Surrogate-model predictions

cubic Cu(100) with a cubic TmMg(110) overlayer | estimated r²SCAN+rVV10 | work of separation per unit area: 3.02 J/m^2
F-43m SiC(110) on Pm-3m CsAu(110) | estimated r²SCAN+rVV10 | work of separation per unit area: 1.2 J/m^2
cubic BaSe(100) with a cubic HfO2(110) overlayer | estimated r²SCAN+rVV10 | work of separation per unit area: 0.56 J/m^2
cubic NbRh3(111) with a cubic ZrMo2(111) overlayer | estimated r²SCAN+rVV10 | work of separation per unit area: 5.48 J/m^2
cubic LiCl(100) with an orthorhombic Ba3GeO(010) overlayer | estimated r²SCAN+rVV10 | work of separation per unit area: 0.54 J/m^2
P-421m AgYTe2(100) on Fm-3m NaH(100) | estimated r²SCAN+rVV10 | work of separation per unit area: 0.2 J/m^2
hexagonal CdBr2(0001) [4H polytype] with a cubic ZrC(100) overlayer | estimated r²SCAN+rVV10 (remark: this method failed a lab check: work of separation) | work of separation per unit area: 0.44 J/m^2
I-43d Y2C3(100) on F-43m CuI(100) | estimated r²SCAN+rVV10 (remark: this method failed a lab check: work of separation) | work of separation per unit area: 0.9 J/m^2